Surrogate-model predictions for real and hypothetical materials (not calculations).

crystal  method  remark  rigid work of separation [J m⁻²]
WSi<sub>3</sub> gate on a-HfO<sub>2</sub>, with 7 O/nm² at the interface  ML-DFT-r2SCAN  a learned potential made the glass  2.69
Ru<sub>3</sub>Os gate on a-Al<sub>2</sub>O<sub>3</sub>  ML-DFT-r2SCAN  a learned potential made the glass  1.62
Ni<sub>3</sub>Al gate on a-SiO<sub>2</sub>  ML-DFT-r2SCAN  a learned potential made the glass  0.72
Os3Sn on amorphous HfO2  ML-DFT-r2SCAN  a learned potential made the glass  0.55